Calculated results with some random noise added

formula & space group & system & theory & remark & result \\
\hline
zinc-blende aluminum arsenide & No. 216 & interstitial He (He_{i}) diffusion, neutral & approximate DFT-r2SCAN & - & migration barrier for 3D diffusion 0.6 eV \\
monoclinic HZO & No. 7 & pair made of a substitutional N impurity at the O site and an O monovacancy (NO–VO), chemically ordered alloy & approximate DFT-HSE06 & a level of N_O–v_O may be missing & association energy ((N_{O}–V_{O})^- from N_{O}^- + V_{O}^0, > 0 is attractive) 0.15 eV \\